Surrogate-model predictions

a film of Ti₅Se₄(100) on Nb₃Si₂(100) was studied in ML-predicted r2SCAN+rVV10, where its work of separation equals 1.72 J/m2.
Within ML-predicted r2SCAN+rVV10, R-3m GeSb2Te4(0001) on Fm-3m PbF2(111) is found to have a work of separation of 0.34 J/m2.
a film of cadmium(0001) on ditantalum silicide (112) (CuAl2 structure) was studied in ML-predicted r2SCAN+rVV10 (remark: this method has passed no lab check, and failed one on pairs that react), where its work of separation equals 2.06 J/m2.
a film of thorium mononitride (100) on VNi₃(001) was studied in ML-predicted r2SCAN+rVV10, where its work of separation equals 3.53 J/m2.
Within ML-predicted r2SCAN+rVV10, a film of strontium chloride (111) on cubic cadmium sulfide (110) is found to have a work of separation of 0.36 J/m2.
a film of Ti₅Si₄(001) on NbRu(110) was studied in ML-predicted r2SCAN+rVV10, where its work of separation equals 4.25 J/m2.
Within ML-predicted r2SCAN+rVV10, I4/mcm CoSn2(110) on C2/m Al2O3(100) (remark: this method failed a lab check: work of separation) is found to have a work of separation of 0.43 J/m2.
a film of tungsten disilicide (101) on Cu₃VS₄(110) was studied in ML-predicted r2SCAN+rVV10 (remark: this method failed a lab check: work of separation), where its work of separation equals 1.3 J/m2.
Within ML-predicted r2SCAN+rVV10, a film of vanadium(110) on zinc metatitanate (101̄4) (ilmenite structure) (remark: this method failed a lab check: a work of adhesion's change between two substrates) is found to have a work of separation of 3.18 J/m2.
Within ML-predicted r2SCAN+rVV10, a film of titanium disilicide (001) [Cmcm] on thorium(110) is found to have a work of separation of 2.69 J/m2.
a film of yttrium antimonide (100) on Ti₃InN(110) was studied in ML-predicted r2SCAN+rVV10, where its work of separation equals 2.37 J/m2.
P42/n Zr3Si(100) on Pm-3m NdZn(110) was studied in ML-predicted r2SCAN+rVV10, where its work of separation equals 2.66 J/m2.